Learned estimates of DFT results for possibly hypothetical materials

With ML-r2SCAN+rVV10, we obtain for a (20-25)-oriented lithium iodide surface in No. 166 an IP of 6.4 eV.
Calculations on the (01-12) surface of Li4Y3SbSe8 in R-3m with ML-r²SCAN yield an IP of 5.1 eV.
With ML-r²SCAN, we obtain for a (100)-oriented HgGa2Se3 surface in No. 12 an IP of 5.7 eV.
With ML-r²SCAN, we obtain for the (10-12) surface of BaSr2O3 in P-3m1 an IP of 3.6 eV.
With ML-r2SCAN+rVV10, we obtain for a (110)-oriented NaInSe2 surface in No. 122 an IP of 5.8 eV.
Calculations on the (001) surface of Zn2InAsN4 in I-4 with ML-r2SCAN+rVV10 yield an IP of 5.1 eV.
With ML-r²SCAN, we obtain for the (201) surface of Ra2WO5 in Pnma an IP of 4.7 eV.
Calculations on a (001)-oriented Zn3(PaO4)2 surface in No. 14 with ML-r²SCAN yield an IP of 6.4 eV.
With ML-r2SCAN+U, we obtain for a (001)-oriented Fr2Mn(SeO4)2 surface in No. 15 an IP of 4.9 eV.
With ML-r2SCAN+rVV10, we obtain for a (001)-oriented NiWS4 surface in No. 72 an IP of 5.8 eV.
Calculations on the (010) surface of K2Gd2B2TeO10 in P21/c with ML-r²SCAN yield an IP of 4.8 eV.
Calculations on a (01-15)-oriented SrLa2O4 surface in No. 166 with ML-r2SCAN+rVV10 yield an IP of 4.6 eV.
Calculations on a (010)-oriented CsYMgSe3 surface in No. 63 with ML-r2SCAN+rVV10 yield an IP of 3.4 eV.
Calculations on the (2-1-16) surface of MnVO3 in R-3 with ML-r²SCAN yield an IP of 4.5 eV.
Calculations on the (211) surface of Bi2Ge2Se7 in Fd-3m with ML-r²SCAN yield an IP of 5.3 eV.
With ML-r²SCAN, we obtain for a (0001)-oriented YAlTe2 surface in No. 166 an IP of 4.2 eV.